ML-r²SCAN+rVV10 gives a pair of P_Sb and Sb_P antisite defects in ordered AlSb0.25P0.75 (P-43m, #215) (charge: 0) an energy to exchange two nearby atoms of -0.31 eV.